Machine-learning estimates, not calculations

Formula	Space group	Case	Method	Remark	Result
silicon (Si)	-	complex formed by B on a lattice site and vanadium on a lattice site	ML-HSE06	-	binding energy (positive if they attract) (B_Si(-1) + vanadium_Si(0) → B_Si–vanadium_Si(-1)) 0.14 eV
aluminum nitride (AlN)	-	complex formed by a substitutional As impurity at the N site and a substitutional Ge impurity at the Al site	surrogate HSE06	-	binding energy (positive if they attract) (As_N(0) + Ge_Al(+1) → As_N–Ge_Al(+1)) 0.43 eV
ordered Hf0.5Zr0.5O2	Pc	complex formed by a substitutional Ge impurity at the Hf site and a Na interstitial defect, long-range-ordered alloy	surrogate HSE06	shallow levels aren't counted	transition level above valence band (+1/-1) 4.06 eV
low quartz (silica)	-	complex formed by a substitutional Ge impurity at the Si site and a Be interstitial defect	ML-predicted HSE06	-	binding energy (positive if they attract) (Ge_Si(0) + Be_i(+2) → Ge_Si–Be_i(+2)) 0.1 eV
monoclinic hafnium oxide	-	complex formed by a substitutional Zr impurity at the Hf site and a Na interstitial defect	surrogate HSE06	shallow levels aren't counted	transition level above valence band (0/-1) 5.45 eV
4H-silicon carbide	P6_3mc	La–vacancy pair moving on the Si sublattice, triply positive	surrogate HSE06	-	migration barrier 5.12 eV
monoclinic gallium oxide	-	complex formed by a substitutional K impurity at the Ga site and a Cu interstitial defect	ML-HSE06	shallow levels aren't counted	transition level above valence band (0/-1) 2.7 eV
magnesium oxide (MgO)	-	complex formed by a substitutional F impurity at the O site and a substitutional Y impurity at the Mg site	estimated HSE06	-	binding energy (positive if they attract) (between neutral defects) 0.78 eV
ZnTe	F-43m	S migration by the interstitial mechanism, zinc-blende, charge +2	ML-estimated r2SCAN	-	migration barrier 0.74 eV
baddeleyite (zirconia)	-	complex formed by a substitutional Ag impurity at the Zr site and a substitutional Al impurity at the Zr site	surrogate HSE06	-	binding energy (positive if they attract) (Fermi level at the conduction band's bottom) -0.03 eV
gallium nitride (GaN)	-	complex formed by a substitutional C impurity at the Ga site and a substitutional F impurity at the N site	surrogate HSE06	-	binding energy (positive if they attract) (between neutral defects) 2.12 eV
θ-alumina	-	complex formed by a H interstitial defect and a K interstitial defect	ML-estimated HSE06	shallow levels aren't counted	transition level above valence band (+2/0) 3.69 eV
rutile tin dioxide	P4_2/mnm	complex formed by a substitutional Si impurity at the Sn site and an O monovacancy	surrogate HSE06	shallow levels aren't counted	transition level above valence band (+1/0) 2.8 eV
gallium arsenide (GaAs)	-	complex formed by a substitutional P impurity at the As site and a Ga monovacancy	ML-HSE06	shallow levels aren't counted	transition level above valence band (-2/-3) 0.86 eV
bixbyite indium oxide	Ia-3	complex formed by a substitutional Ca impurity at the In site and a substitutional Si impurity at the In site	surrogate HSE06	-	binding energy (positive if they attract) (Ca_In(0) + Si_In(+1) → Ca_In–Si_In(+1)) 0.76 eV
indium phosphide (InP)	-	complex formed by a substitutional Sr impurity at the In site and a C interstitial defect	surrogate HSE06	-	binding energy (positive if they attract) (Fermi level at mid-gap) 0.96 eV
zircon-type ZrSiO4	-	complex formed by a substitutional Ca impurity at the Zr site and a N interstitial defect	surrogate HSE06	-	binding energy (positive if they attract) (Ca_Zr(-2) + N_i(+1) → Ca_Zr–N_i(-1)) 1.45 eV
orthorhombic nickel monosilicide	Pnma	Ti–vacancy pair moving on the Si sublattice	surrogate r2SCAN	-	migration barrier 1.75 eV
boron nitride (BN)	F-43m	complex formed by a substitutional Mg impurity at the B site and a Na interstitial defect	estimated HSE06	-	binding energy (positive if they attract) (Mg_B(0) + Na_i(+1) → Mg_B–Na_i(+1)) 0.87 eV
cadmium telluride (CdTe)	-	Co hopping between interstitial positions, singly positive	surrogate r2SCAN	-	migration barrier 0.54 eV
rutile germanium dioxide	P4_2/mnm	Mn hopping between interstitial positions, singly positive	ML-estimated r2SCAN	-	migration barrier 0.53 eV
2H-WSe2	P63/mmc	Be on W's site next to Na on W's site	ML-predicted HSE06	shallow levels aren't counted	transition level above valence band (-3/-4) 1.44 eV
molybdenite (molybdenum disulfide)	P6_3/mmc	complex formed by a substitutional Nb impurity at the Mo site and a F interstitial defect	estimated HSE06	-	binding energy (positive if they attract) (Fermi level at mid-gap) -0.34 eV
rhombohedral perovskite lanthanum aluminate	-	complex formed by a substitutional B impurity at the Al site and a substitutional Cu impurity at the La site	ML-estimated HSE06	-	binding energy (positive if they attract) (between neutral defects) 0.55 eV
germanium (Ge)	-	complex formed by B on a lattice site and a Cr interstitial defect	ML-predicted HSE06	-	binding energy (positive if they attract) (between neutral defects) 1.15 eV